Estimates, from a fitted model

Columns: ML-estimated bandgap [eV]; ML-estimated formation enthalpy [eV atom⁻¹]
YMn0.94Co0.06O3: 1.39 -3.01
FeGa2.67Al0.33: 0.40 -0.22
CdI$_{1.5}$Br$_{0.5}$: 3.52 -0.80
Zn$_{3}$As$_{1.3}$P$_{0.7}$ (No. 225): 0.97 -0.30
MnSbTe: 0.67 -0.32
CuIn$_{0.74}$Ga$_{0.26}$Se$_{2}$: 1.13 -0.53
BaLa2PdO6: 2.04 -2.74
Na$_{2}$Cu$_{2}$Si$_{6}$O$_{15}$: 3.51 -2.66